Machine-learning estimates, not calculations

The +2 state of diffusing Pt interstitials in GaP (F-43m) (zinc-blende) was studied in estimated r2SCAN, where its migration enthalpy equals 1.04 eV.